Predictions of a model fitted to DFT for materials that may not exist

When cubic Cu3PO4 (P-43m) is calculated with ML-DFT-HSE06, the estimated band gap is 0.99 eV.
When orthorhombic Ga2SnAs6Se4S15 (C2221) is calculated with ML-DFT-HSE06, the estimated band gap is 2.15 eV.
When tetragonal YPt3P (P4mm) is calculated with ML-DFT-HSE06, the estimated band gap is 0.00 eV.
We ran ML-DFT-HSE06 on rhombohedral UHSe (R-3m) and found that its estimated band gap is 0.87 eV.